Machine-learning estimates for real and hypothetical materials (not simulated directly).

We ran ML-r2SCAN meta-GGA on Pt2Cu3Zn (space group Cmmm) and found that its ρλ product along the best axis is 10.1 ×10⁻¹⁶ Ω m².

We ran ML-r2SCAN meta-GGA on Ga11IrY (space group C2/m, #12) and found that its ρλ product along the best axis is 12.2 ×10⁻¹⁶ Ω m².

When AgPt6Ta (space group P4/mmm, #123) is calculated with ML-r2SCAN meta-GGA, the ρλ product along the best axis is 9.7 ×10⁻¹⁶ Ω m².

We ran ML-r2SCAN meta-GGA on GaPd4La2Ge3 (space group P1, #1) and found that its ρλ product along the best axis is 11.7 ×10⁻¹⁶ Ω m².

When Bi3AlSr12O16 (space group P4/mmm, #123) is calculated with ML-r2SCAN meta-GGA, the ρλ product along the best axis is 29.8 ×10⁻¹⁶ Ω m².

We ran ML-r2SCAN meta-GGA on MnIr5Ga6 (space group Immm) and found that its ρλ product along the best axis is 18.1 ×10⁻¹⁶ Ω m².

When RhHf2Si2 (space group C2/m, #12) is calculated with ML-r2SCAN meta-GGA, the ρλ product along the best axis is 17.7 ×10⁻¹⁶ Ω m².

When NiRh6Sn (space group P4/mmm) is calculated with ML-r2SCAN meta-GGA, the ρλ product along the best axis is 9.2 ×10⁻¹⁶ Ω m².

We ran ML-r2SCAN meta-GGA on Sr2Co4Ga3Bi (space group Cm) and found that its ρλ product along the best axis is 22.0 ×10⁻¹⁶ Ω m².

When GaMoV4N2 (space group Cm, #8) is calculated with ML-r2SCAN meta-GGA, the ρλ product along the best axis is 11.8 ×10⁻¹⁶ Ω m².

We ran ML-r2SCAN meta-GGA on In3Au3Ga2 (space group Cmcm) and found that its ρλ product along the best axis is 11.8 ×10⁻¹⁶ Ω m².

We ran ML-r2SCAN meta-GGA on La3CoZn2 (space group Pnma) and found that its ρλ product along the best axis is 27.0 ×10⁻¹⁶ Ω m².

When CaRaAs6 (space group Cm, #8) is calculated with ML-r²SCAN+rVV10, the ρλ product along the best axis is 198 ×10⁻¹⁶ Ω m².

We ran ML-r2SCAN meta-GGA on Th3C2N (space group I4/mmm, #139) and found that its ρλ product along the best axis is 14.8 ×10⁻¹⁶ Ω m².

We ran ML-r2SCAN meta-GGA on FeReV6 (space group Cmmm, #65) and found that its ρλ product along the best axis is 7.4 ×10⁻¹⁶ Ω m².

When Mn2CuAu6 (space group P42/mnm) is calculated with ML-r2SCAN meta-GGA, the ρλ product along the best axis is 12.3 ×10⁻¹⁶ Ω m².

When Ga2VSc8 (space group C2/m, #12) is calculated with ML-r2SCAN meta-GGA, the ρλ product along the best axis is 33.6 ×10⁻¹⁶ Ω m².

When RuFe8Mo3 (space group P3m1, #156) is calculated with ML-r2SCAN meta-GGA, the ρλ product along the best axis is 15.3 ×10⁻¹⁶ Ω m².

We ran ML-r2SCAN meta-GGA on Ti3Ni2 (space group I4/mmm) and found that its ρλ product along the best axis is 8.8 ×10⁻¹⁶ Ω m².

We ran ML-r2SCAN meta-GGA on ordered VGa0.75Al0.25 (space group Pm, #6) and found that its ρλ product along the best axis is 26.2 ×10⁻¹⁶ Ω m².

When Ga6Mn6Y (space group P6/mmm, #191) is calculated with ML-r2SCAN meta-GGA, the ρλ product along the best axis is 19.3 ×10⁻¹⁶ Ω m².

We ran ML-r2SCAN meta-GGA on Al3FeV12 (space group Pmmm, #47) and found that its ρλ product along the best axis is 14.5 ×10⁻¹⁶ Ω m².

When AlNb5Pd6 (space group Immm, #71) is calculated with ML-r2SCAN meta-GGA, the ρλ product along the best axis is 9.8 ×10⁻¹⁶ Ω m².

We ran ML-r2SCAN meta-GGA on Ti3Rh3Pd (space group Cmcm) and found that its ρλ product along the best axis is 13.5 ×10⁻¹⁶ Ω m².